ML estimates for real and hypothetical materials (not simulated directly)

We ran ML-r²SCAN on Co4Pt4Ga (101) (#139) and found that its surface energy γ is 1.89 J m-2.
We ran ML-r²SCAN on glassy silicon tantalum aluminum yttrium oxynitride (Si0.42Ta0.39Al0.14Y0.05O1.606N0.329) (remark: a learned potential made the glass) and found that its ΔE_form is -2.62 eV per atom.
We ran ML-r²SCAN on K8Os3Nb5O24 (210) (#221) and found that its surface energy γ is 1.21 J m-2.
We ran ML-r²SCAN on a crystalline Zr3NbMo4 electrode on amorphous ZrO2, with 7 O/nm² at the interface (remark: a learned potential made the glass; this method failed a lab check) and found that its Φm,eff is 3.76 eV.
We ran ML-HSE on C2H3CuCa4S (100) (#14) (from the bulk band edges) and found that its ionisation energy is 3.76 eV.
When GaAs1−xSbx (x = 0.375)/InxAl1−xP (x = 0.5), strained to GaAs (001) is calculated with ML-HSE06 + SOC (remark: this method failed a lab check), the valence band offset (first layer relative to the second layer) is 1.32 eV.
When the Sm2O2Te(103)/Y2Ti2O7(100) interface is calculated with ML-r2SCAN+rVV10 (remark: this method failed a lab check), the separation work is 1.36 J m-2.
We ran ML-r2SCAN+rVV10 with HSE06 band edges on Fm-3m ZrO2(110) on Fm-3m Mg2Ge(110) and found that its valence band offset (film relative to the substrate) is -4.35 eV.